Task: estimate the ML-DFT-r2SCAN result for a neutral Y vacancy in Y7ScO12 (space group C2/c) (Y-rich).
Answer: unrelaxed formation energy 15.9 eV

Q: What does ML-DFT-r2SCAN give for monoclinic B2Fr2Se7 (space group #15)?
A: The elastic constant (C12) is 11 GPa.